Machine-learning estimates, not calculations

monoclinic ZrO2 [P21/c], Cd on Zr's site next to W on Zr's site / ML-estimated HSE / binding energy E_b (Fermi level at the host's own trapped hole's level, positive if bound): 0.04 eV
HfO2 [Pca21], Mg on Hf's site next to Mo on Hf's site / ML-estimated HSE / binding energy E_b (Mg_Hf[1+] + Mo_Hf[2+] -> (Mg_Hf–Mo_Hf)[3+], positive if bound): 0.13 eV
4H-carborundum, Te_C–V_C / ML-estimated HSE / binding energy E_b (Te_C[1+] + V_C[0] -> (Te_C–V_C)[1+], positive if bound): 2.7 eV
c-boron nitride, V_B–Li_i / ML-predicted HSE / binding energy E_b (E_F at the CBM, positive if bound): 5.18 eV
α-quartz silicon(IV) oxide, Cu_i–K_i / ML-estimated HSE / binding energy E_b (neutral defects, positive if bound): 4.17 eV
wurtzite GaN [P63mc], Be on Ga's site next to Nb on Ga's site / ML-HSE / binding energy E_b (neutral defects, positive if bound): 2.94 eV
α-aluminium oxide [R-3c, #167], P_O–Zr_Al / ML-estimated HSE / binding energy E_b (P_O[5+] + Zr_Al[1+] -> (P_O–Zr_Al)[6+], positive if bound): -1.56 eV
diamond cubic elemental silicon [Fd-3m, #227], pair made of a substitutional arsenic atom and the vanadium interstitial / surrogate HSE / binding energy E_b (As_Si[1+] + vanadium_i[0] + e⁻ -> (As_Si–vanadium_i)[0], positive if bound): 0.49 eV